Machine-learning estimates, not calculations

| compound | symmetry | case | functional | remark | result |
|---|---|---|---|---|---|
| 4H-SiC | - | nearest-neighbour pair of the Zn_C substitutional defect and Ga on the Si sublattice | estimated HSE06 | shallow levels aren't counted | thermodynamic charge transition level (-2/-3) from the valence band 2.79 eV |
| bixbyite In2O3 | Ia-3 | 1NN complex of a single Nb atom replacing In with one Sr atom in place of a host In atom | ML-HSE06 | shallow levels aren't counted | E(+2/+1) − E_VBM 0.06 eV |
| quartz-type GeO2 | - | B_Ge-Hf_Ge complex | estimated HSE06 | shallow levels aren't counted | ε(0/-1) above the valence band maximum 1.82 eV |
| hexagonal La2O3 | - | C_O-F_i pair | ML-estimated HSE06 | shallow levels aren't counted | -1/-3 charge-state transition energy above the VBM 3.83 eV |
| wurtzite ZnO | - | F atom occupying an O site paired with Sb on the Zn site | ML-predicted HSE06 | shallow levels aren't counted | ε(+4/+2) − E_V 0.93 eV |
| β-Si3N4 | - | nearest-neighbour configuration of the Zr-on-Si substitution and one S atom in place of a host N atom | ML-estimated HSE06 | shallow levels aren't counted | position of the 0/-1 level above the VBM 4.37 eV |
| monoclinic zirconium oxide | P2₁/c | complex formed by an O monovacancy and the vanadium interstitial | surrogate HSE06 hybrid DFT | shallow levels aren't counted | double acceptor level (−/2−) above Ev 5.07 eV |
| α-quartz SiO2 | - | C_O-V_Si pair | ML-predicted HSE06 | shallow levels aren't counted | position of the +1/0 level above the VBM 3.84 eV |
| diamond | - | interstitial K and a single Ge atom replacing C on neighbouring sites | ML-estimated HSE06 | shallow levels aren't counted | ε(+1/-1) above the valence band maximum 5.26 eV |
| diamond cubic Si | Fd-3m | interstitial C next to interstitial Si | surrogate HSE06 | shallow levels aren't counted | +1/0 thermodynamic level (from VBM) 0.57 eV |
| monoclinic HfO2 | - | B on Hf's site next to Mn on Hf's site | surrogate HSE06 | shallow levels aren't counted | +1/0 level, VBM-referenced 0.94 eV |
| 2H-MoS2 | P63/mmc | Li_Mo-P_S complex | ML-estimated HSE06 | shallow levels aren't counted | transition level above valence band (-1/-2) 0.79 eV |
| rhombohedral LaAlO3 | - | complex of Sn on the Al site and Zn substituting for Al | surrogate HSE06 | shallow levels aren't counted | transition level above valence band (+2/+1) 0.3 eV |
| germanium | - | Li interstitial as a nearest neighbour of Te on the Ge sublattice | ML-HSE06 | shallow levels aren't counted | transition level for +3/+1 relative to the VBM 0.44 eV |
| β-Ga2O3 | - | Ti_Ga-Ga_i pair | ML-estimated HSE06 | shallow levels aren't counted | +3/+1 level, VBM-referenced 3.63 eV |
| wurtzite AlN | - | extra, interstitial N atom beside Ca at an Al site | ML-estimated HSE06 | shallow levels aren't counted | transition level above valence band (-2/-4) 5.32 eV |